Machine-learning estimates, not calculations

formula; functional; remark; result
I4/mmm Rb2HgO2(101) on P-3m1 SnS2(0001); ML-r2SCAN+rVV10; -; interface separation energy 0.22 J m⁻²
Fm-3m Au(111) on P4/mbm Mo3B2(110); ML-r2SCAN+rVV10; -; interface separation energy 3.66 J m⁻²
HfW₂(100)/LuMg(100) stack; ML-r2SCAN+rVV10; -; interface separation energy 3.85 J m⁻²
Ni(111)/quartz-structured GeO₂(0001) interface; ML-r2SCAN+rVV10; this method failed a lab check: a work of adhesion's change between two substrates; work of interfacial separation per unit area 0.48 J m⁻²